# Estimates from a network trained on simulations for materials that may not exist (not first-principles results)

We ran ML-r2SCAN on Cd3AlO4I (I4/mcm) and found that its me*[001] is 0.252 m0.
When InNpO4 (Imma) is calculated with ML-r²SCAN+U, the me*[001] is 7.7 m0.
We ran ML-r2SCAN on Na2FrTaO4 (I-42m, tetragonal) and found that its me*[001] is 0.49 m0.
We ran ML-r²SCAN+rVV10 on ordered RbNa0.5K0.5O (Ibam, orthorhombic) and found that its me*[001] is 0.41 m0.
When Al2SeSO (Pm) is calculated with ML-r²SCAN+rVV10, the me*[001] is 0.53 m0.
We ran ML-r2SCAN on Ti16Pd2AuO35 (I4_1/a, tetragonal) and found that its me*[001] is 8.2 m0.
We ran ML-r2SCAN on ordered KSi0.5Ge0.5RhS4 (Imma, orthorhombic) and found that its me*[001] is 1.02 m0.
We ran ML-r2SCAN on Ca2OsO6 (P4_2/mnm, tetragonal) and found that its me*[001] is 1.37 m0.
When CsSnAs (P63mc) is calculated with ML-r²SCAN+rVV10, the me*[001] is 0.199 m0.
We ran ML-r²SCAN+U on SnMoO4 (I41/amd) and found that its me*[001] is 2.38 m0.
We ran ML-r2SCAN on CaYGaO4 (Pnma, orthorhombic) and found that its me*[001] is 0.47 m0.
When Sr2Mn(SmO3)2 (R-3m, rhombohedral) is calculated with ML-r²SCAN+U, the me*[001] is 0.71 m0.
We ran ML-r2SCAN on CaTa3NbO11 (P6322) and found that its me*[001] is 2.27 m0.
We ran ML-r²SCAN+U on Ta2VO4 (Fdd2) and found that its me*[001] is 1.54 m0.
When SrAl2CdSe5 (P-1, triclinic) is calculated with ML-r²SCAN+rVV10, the me*[001] is 0.32 m0.
When GeS (Pmmn, orthorhombic) is calculated with ML-r²SCAN+rVV10, the me*[001] is 0.51 m0.
We ran ML-r2SCAN on GaON (I4/mmm, tetragonal) and found that its me*[001] is 0.48 m0.
We ran ML-r²SCAN+rVV10 on YP2N6 (P4_2/m, tetragonal) and found that its me*[001] is 1.23 m0.
We ran ML-r2SCAN on CdVAsO6 (P-31c, trigonal) and found that its me*[001] is 5.3 m0.
We ran ML-r2SCAN on Be(H2PO2)2 (R-3, rhombohedral) and found that its me*[001] is 2.08 m0.
We ran ML-r²SCAN+rVV10 on C6H4MoN6O8Sc2 (I-42m, tetragonal) and found that its me*[001] is 9.3 m0.
We ran ML-r²SCAN+rVV10 on calomel (HgCl) and found that its me*[001] is 0.30 m0.
When CsRbKH3 (P2_1/m, monoclinic) is calculated with ML-r²SCAN+rVV10, the me*[001] is 0.63 m0.
We ran ML-r2SCAN on AgAsS (Pnma, orthorhombic) and found that its me*[001] is 0.54 m0.